## Sc2ZrNi2 in P4/mbm
ML-r2SCAN results
Im ε_inter at ħω = 0.5 eV: 80